# Values estimated by a neural network for possibly hypothetical materials

Calculations on Nb3V on amorphous HfO2 with ML-DFT-r2SCAN (remark: a learned potential made the glass) yield an unrelaxed work of separation of 3.22 J m-2.